Machine-learning estimates, not calculations

ML-estimated HSE predicts that the Cu_i-Sb_Si complex in diamond cubic Si has a binding energy of the complex (neutral defects, energy cost of separating the pair) of 0.25 eV.
surrogate HSE gives the Cr_i-Sc_Si complex in β-Si3N4 (remark: shallow levels aren't counted) a trap depth Ec − Et (+1/0) of 3.64 eV.